ML estimates for known or invented materials (not calculations):

| compound | symmetry | system | theory | result |
|---|---|---|---|---|
| Pd₇Ca | Fm-3m | - | ML-DFT (r2SCAN) | absorption cross section per particle volume (C_abs/V) for a small sphere immersed in water, 700 to 1350 nm 4.07 μm²/μm³ |
| Ga2ZrSeS2 | C2/m | - | ML-DFT (r2SCAN) | average acoustic velocity 2.16 km s⁻¹ |
| PtRh₃K₂P₄ | P-4m2 | - | ML-DFT (r2SCAN) | interband imaginary permittivity ε″ at 1.5 eV 12.7 |
| CuHPO₃·2H₂O | P2₁/c | - | ML-r2SCAN+rVV10 | volumetric mass density 2.73 g/cc |
| PdHfS2 | P21/m | at 300 K | ML-DFT (r2SCAN) | lattice thermal diffusivity αL 2.28 mm²/s |
| Ga₃Zn₅La₂ | Ibam | - | ML-DFT (r2SCAN) | Fermi-level density of states 0.339 per eV per atom |
| Lu₃CuAs₂Se₂ | P-4m2 | - | ML-r2SCAN+rVV10 | universal elastic anisotropy index 0.39 |
| RbRuH2Cl8 | P-1 | - | ML-r2SCAN shifted to the HSE06 gap + spin-orbit coupling | direct absorption edge (α = 1 μm⁻¹) 1.78 eV |